Machine-learning estimates, not calculations

| crystal | system | method | remark | double acceptor level (2-/-) above Ev [eV] |
|---|---|---|---|---|
| monoclinic hafnium(IV) oxide | Li–Na defect pair (LiHf–NaHf) | ML-estimated hybrid DFT (HSE06) | shallow levels aren't counted | 1.26 |